Approximate values: calculated results with some random noise added.

Question: For interstitial Ru (Ru_i) diffusion in cubic Cd1 Te1 (F-43m, zinc-blende, +2 charge state, unpaired electrons: 4) (remark: The search reached its limit of time before it had tried every likely hop, so a lower path is likelier than usual), what is the 3D migration energy barrier E_m in approximate DFT (r2SCAN)? Answer: about 0.0 eV.
[approximate DFT (r2SCAN)] The (0 0 1) in-plane migration barrier for interstitial Cr (Cr_i) diffusion in hexagonal C1 Si1 (P63mc, 4H, neutral) (remark: At the highest saddle the closed shell isn't the lowest electronic state; If the spin changes on the way, to 2 unpaired electrons, the barrier in r2SCAN in the smaller cell could be as low as 3.01 eV; If the spin changes on the way, to 4 unpaired electrons, the barrier in r2SCAN could be as low as 2.60 eV; If the spin changes on the way, to 4 unpaired electrons, the barrier in HSE06 could be as low as 2.50 eV) is about 3.36 eV.
At the approximate DFT (r2SCAN) level, the ΔE_m ([0 0 1] direction) for interstitial Pd (Pd_i) diffusion in orthorhombic Hf1 O2 (Pca21, polar orthorhombic, +2 charge state) is about 2.2 eV.
The predicted 3D migration energy barrier E_m for interstitial Ge (Ge_i) diffusion in tetragonal O2 Ti1 (I41/amd, anatase, +4 charge state), using approximate hybrid DFT (HSE06), is 1.54 eV.
